{"compound": "YAgGe", "space_group": "P-62m", "method": "ML-DFT-r2SCAN", "interband ε2 (2 eV)": 18.3}
{"compound": "Mg₃Zr₆Sn₂Te₆S₁₂", "space_group": "P2₁, monoclinic", "method": "ML-DFT-r2SCAN", "interband ε2 (2 eV)": 5.16}
{"compound": "Ba₃CaZn₄", "space_group": "P4/mmm, tetragonal", "method": "ML-DFT-r2SCAN", "interband ε2 (2 eV)": 11.6}
{"compound": "Y₄Sc₃SnTe₃P₃", "space_group": "Amm2, orthorhombic", "method": "ML-r²SCAN+rVV10", "interband ε2 (2 eV)": 9.7}
{"compound": "SrSc₃P", "space_group": "Cmcm, orthorhombic", "method": "ML-DFT-r2SCAN", "interband ε2 (2 eV)": 10.5}
{"compound": "ScCu₃Zn₂", "space_group": "P4/mmm, tetragonal", "method": "ML-DFT-r2SCAN", "interband ε2 (2 eV)": 7.6}
{"compound": "NbNi₂C₂", "space_group": "Cmc2₁, orthorhombic", "method": "ML-DFT-r2SCAN", "interband ε2 (2 eV)": 20.9}
{"compound": "Ga5GeCu", "space_group": "P4/mmm", "method": "ML-DFT-r2SCAN", "interband ε2 (2 eV)": 26.8}
{"compound": "FeW₈Mo₄", "space_group": "R-3m, rhombohedral", "method": "ML-DFT-r2SCAN", "interband ε2 (2 eV)": 28.4}
{"compound": "Mg2Zr17In7", "space_group": "Fm-3m", "method": "ML-DFT-r2SCAN", "interband ε2 (2 eV)": 20.4}
{"compound": "ErMnSb₂", "space_group": "P4/nmm, tetragonal", "method": "ML-DFT-r2SCAN", "interband ε2 (2 eV)": 14.4}
{"compound": "Zr₄IrCu", "space_group": "P4/mmm, tetragonal", "method": "ML-DFT-r2SCAN", "interband ε2 (2 eV)": 25.2}
{"compound": "Co₂Ir₂Rh", "space_group": "C2/m, monoclinic", "method": "ML-DFT-r2SCAN", "interband ε2 (2 eV)": 36.7}
{"compound": "Tl₂CuGa", "space_group": "Fm-3m, cubic", "method": "ML-DFT-r2SCAN", "interband ε2 (2 eV)": 20.8}
{"compound": "SrScO3", "space_group": "Cmcm", "method": "ML-DFT-r2SCAN", "interband ε2 (2 eV)": 0.659}
{"compound": "Sr₂ScYAs₄", "space_group": "P2/m, monoclinic", "method": "ML-DFT-r2SCAN", "interband ε2 (2 eV)": 6.35}
{"compound": "Sr₂Pd₄InGa₃", "space_group": "P-4m2, tetragonal", "method": "ML-DFT-r2SCAN", "interband ε2 (2 eV)": 9.9}
{"compound": "CrCo₂Zn", "space_group": "P3m1, trigonal", "method": "ML-DFT-r2SCAN", "interband ε2 (2 eV)": 33.9}
{"compound": "RbMnZnAs2", "space_group": "I-4m2", "method": "ML-DFT-r2SCAN", "interband ε2 (2 eV)": 1.67}
{"compound": "BaCaPt₈Ga₂", "space_group": "Imm2, orthorhombic", "method": "ML-DFT-r2SCAN", "interband ε2 (2 eV)": 21.5}
{"compound": "Y₃Pd₂Cu₄", "space_group": "C2/m, monoclinic", "method": "ML-DFT-r2SCAN", "interband ε2 (2 eV)": 10.4}
{"compound": "Hf₂GePt₅", "space_group": "Pbam, orthorhombic", "method": "ML-DFT-r2SCAN", "interband ε2 (2 eV)": 25.8}
{"compound": "Zr₂Zn₇InNiPt", "space_group": "I4/mmm, tetragonal", "method": "ML-DFT-r2SCAN", "interband ε2 (2 eV)": 19.1}
{"compound": "La₃Cu₄Sn₄", "space_group": "Immm, orthorhombic", "method": "ML-DFT-r2SCAN", "interband ε2 (2 eV)": 18.4}
{"compound": "Ag5Zn4Ga", "space_group": "P4/mmm", "method": "ML-DFT-r2SCAN", "interband ε2 (2 eV)": 13.7}
{"compound": "HoN2", "space_group": "P6/mmm", "method": "ML-DFT-r2SCAN", "interband ε2 (2 eV)": 1.03}
{"compound": "La₂Mg₁₆Zn", "space_group": "R3m, rhombohedral", "method": "ML-DFT-r2SCAN", "interband ε2 (2 eV)": 20.6}
{"compound": "Zr4CuGe", "space_group": "P4/mcc", "method": "ML-DFT-r2SCAN", "interband ε2 (2 eV)": 19.1}
{"compound": "Fe3Ge2IrSe", "space_group": "P4mm", "method": "ML-DFT-r2SCAN", "interband ε2 (2 eV)": 20.0}
{"compound": "La₃Cu₇₁WAu", "space_group": "P3m1, trigonal", "method": "ML-DFT-r2SCAN", "interband ε2 (2 eV)": 15.0}
{"compound": "NiPt2Bi3", "space_group": "P63/mmc", "method": "ML-DFT-r2SCAN", "interband ε2 (2 eV)": 19.8}
{"compound": "AgBi2Pt2Au", "space_group": "F-43m", "method": "ML-DFT-r2SCAN", "interband ε2 (2 eV)": 17.6}